1. amorphous ZrO2–Be3Sb interface: ML-r²SCAN (remark: a learned potential made the glass; this method failed a lab check) effective work function of the metal on the dielectric 3.62 eV